These calculated values have been blurred a little, so none is exact

Compound; Space group; Case; Theory; Remark; Result
monoclinic ZrO2; P21/c; W substituting for Zr; approximate HSE06; -; ε(+1/0) − E_V 3.31 eV
zinc-blende SiGe; F-43m; vacancy on the Ge site, an ordered alloy; approximate HSE06; "v_Ge(-1) can rearrange into a lower defect; v_Ge(-2) can rearrange into a lower defect"; transition level above valence band (-1/-2) 0.66 eV
α-quartz SiO2; -; nearest-neighbour configuration of C on the Si sublattice and a single Al atom replacing Si; approximate HSE06; -; transition level for +1/0 relative to the VBM 0.63 eV
α-quartz GeO2; P3121; Al on Ge's site next to Al on Ge's site; approximate HSE06; -; thermodynamic -1/-2 level above the valence band 3.08 eV